Values estimated by a neural network for real and hypothetical materials (not simulated directly)

1. cubic Sn₂B₂O₇ (No. 227): ML-r2SCAN meta-GGA electron polaron binding 118 meV
2. SrLaAgTe2S (Cmcm): ML-r2SCAN+rVV10 and r2SCAN electron polaron binding 30 meV
3. Ca2MgBiSb (Cmc21): ML-r2SCAN+rVV10 and r2SCAN electron polaron binding 15 meV
4. HfTiO4 (I41md): ML-r2SCAN meta-GGA electron polaron binding 321 meV